Estimated by a model fitted to DFT

| Formula | Theory | Work of interfacial separation [J m-2] |
|---|---|---|
| PtGe(001) [Pnma] on top of Zn(0001) [P6_3/mmc] | ML-estimated r²SCAN+rVV10 | 1.66 |